# Neural-network predictions for known or invented materials

## NaCaSiO3(OH) in P21, Tb on Ca's site, in the growth that favours it most
ML-r²SCAN with HSE06 band edges results
remark: further charges may be stable
formation energy for EF in the middle of the band gap: 0.7 eV

## rhombohedral ZnGaAsS in R3m, Co substituting for Zn, in the growth regime where the defect forms most readily
ML-r²SCAN with HSE06 band edges results
remark: further charges may be stable
formation energy for EF in the middle of the band gap: 0.3 eV

## Lu4Ti3O12 in P-1, interstitial Ti, in the growth that favours it most
ML-r²SCAN with HSE06 band edges results
remark: further charges may be stable
formation energy for EF in the middle of the band gap: -2.1 eV

## SrTeSe2 in Pm, Sb on Se's site, in the growth that favours it most
ML-r²SCAN+rVV10 with HSE06 band edges results
remark: further charges may be stable
formation energy for EF in the middle of the band gap: 1.5 eV

## CaLaGa3S7 in P21, N on S's site, in the growth that favours it most
ML-r²SCAN with HSE06 band edges results
remark: further charges may be stable
formation energy for EF in the middle of the band gap: 1.2 eV

## trigonal ZnHg3TeSe3 in P3221, Se-on-Hg antisite, in the growth regime where the defect forms most readily
ML-r²SCAN+rVV10 with HSE06 band edges results
remark: further charges may be stable
formation energy for EF in the middle of the band gap: 1.2 eV

## trigonal KNa2AgO2 in P321, C substituting for O, in the growth regime where the defect forms most readily
ML-r²SCAN with HSE06 band edges results
remark: further charges may be stable
formation energy for EF in the middle of the band gap: 7.8 eV

## BaTiO3 in Amm2, interstitial S
an ML model of the study of a defect (r²SCAN, against HSE06's band edges) results
remark: further charges may be stable
formation energy of the defect with the Fermi level at mid-gap, under growth conditions that favour it: 5.2 eV

## CuHg2AlSe4 in I-4, Sm on Hg's site, in the growth that favours it most
ML-r²SCAN+rVV10 with HSE06 band edges results
remark: further charges may be stable
formation energy for EF in the middle of the band gap: 1.0 eV

## tetragonal Ba3In2O6 in I4/mmm, Zr substituting for In, in the growth regime where the defect forms most readily
ML-r²SCAN with HSE06 band edges results
remark: further charges may be stable
formation energy for EF in the middle of the band gap: -1.0 eV

## ZnAlAsS in R3m, Ge on As's site, in the growth that favours it most
ML-r²SCAN with HSE06 band edges results
remark: further charges may be stable
formation energy for EF in the middle of the band gap: 0.8 eV

## rhombohedral RhGeTe3 in R-3, O substituting for Te, in the growth regime where the defect forms most readily
ML-r²SCAN+rVV10 with HSE06 band edges results
remark: further charges may be stable
formation energy for EF in the middle of the band gap: 2.7 eV

## cubic Ca2AuSb in Fm-3m, Sn substituting for Sb, in the growth regime where the defect forms most readily
ML-r²SCAN+rVV10 with HSE06 band edges results
remark: further charges may be stable
formation energy for EF in the middle of the band gap: 0.0 eV

## Ba4AgAuO6 in Cmcm, C on O's site, in the growth that favours it most
ML-r²SCAN with HSE06 band edges results
remark: further charges may be stable
formation energy for EF in the middle of the band gap: 7.8 eV

## Al4Zn4P4SeS3 in C2/c, Sb on S's site
an ML model of the study of a defect (r²SCAN, against HSE06's band edges, with one trapped carrier's self-interaction removed) results
remark: further charges may be stable
formation energy of the defect with the Fermi level at mid-gap, under growth conditions that favour it: 1.2 eV

## orthorhombic SeO2 in P212121, O vacancy, in the growth regime where the defect forms most readily
ML-r²SCAN with HSE06 band edges results
remark: further charges may be stable
formation energy for EF in the middle of the band gap: 1.1 eV